Within ML-HSE06 + spin-orbit coupling, In0.375Al0.0625Ga0.5625P/Zn0.6875Mg0.3125S0.5625Se0.4375 (substrate: GaAs0.9375Sb0.0625(001)) is found to have a predicted first layer's gap of 1.99 eV.
Within ML-HSE06 + spin-orbit coupling, InSb/In0.1875Al0.8125As0.25Sb0.75 (substrate: InAs(001)) is found to have a predicted first layer's gap of 0.130 eV.
GaAs0.875P0.125/GaAs0.3125P0.6875 on Ge(110) was studied in ML-HSE06 + spin-orbit coupling, where its predicted first layer's gap equals 1.40 eV.
Within ML-HSE06 + spin-orbit coupling, In0.9375Al0.0625N/In0.1875Ga0.8125Sb (substrate: InAs(110)) is found to have a predicted first layer's gap of 0.63 eV.
Within ML-HSE06 + spin-orbit coupling, In0.1875Al0.75Ga0.0625As/In0.6875Ga0.3125As0.3125P0.6875 (substrate: GaAs(001)) is found to have a predicted first layer's gap of 1.82 eV.
In0.3125Ga0.6875As/InAs0.25P0.75 (substrate: GaAs(001)) was studied in ML-HSE06 + spin-orbit coupling, where its predicted first layer's gap equals 0.87 eV.
Within ML-HSE06 + spin-orbit coupling, Zn0.75Mg0.25Se/In0.5625Ga0.4375P (substrate: GaAs(110)) is found to have a predicted first layer's gap of 2.54 eV.
Ge/ZnS0.25Se0.75 (substrate: GaAs(001)) was studied in ML-HSE06 + spin-orbit coupling, where its predicted first layer's gap equals 0.73 eV.
Within ML-HSE06 + spin-orbit coupling, CdS/In0.4375Al0.5625As0.5P0.5 (substrate: InP(001)) is found to have a predicted first layer's gap of 2.08 eV.
MgS0.5Se0.5/In0.25Al0.75As (substrate: In0.375Al0.625As(001)) was studied in ML-HSE06 + spin-orbit coupling, where its predicted first layer's gap equals 3.81 eV.
Within ML-HSE06 + spin-orbit coupling, In0.875Al0.125P0.3125Sb0.6875/In0.4375Ga0.5625Sb (substrate: GaSb(001)) is found to have a predicted first layer's gap of 0.409 eV.
Si0.875Sn0.125/In0.5Al0.5As0.375P0.625 (substrate: InP(001)) was studied in ML-HSE06 + spin-orbit coupling, where its predicted first layer's gap equals 0.427 eV.